Machine-learning estimates for materials that may not exist.

Crystal; Functional; Remark; Work of separation W_sep [J/m2]
rutile-type IrO₂ (101)/SiO₂ (100) (P4₁2₁2); ML-r2SCAN+rVV10; this method failed a lab check; 2.72
hexagonal MoS₂ (0001)/cubic V₃Si (110); ML-r2SCAN+rVV10; this method failed a lab check; 2.34
Ibam SiSe2(110) on P63mc AlN(10-10); ML-r2SCAN+rVV10; this method failed a lab check; 0.39
A15 Nb₃Te (111)/SiC (100) (F-43m), coincidence cell 4; ML-r2SCAN+rVV10; this method failed a lab check; 5.21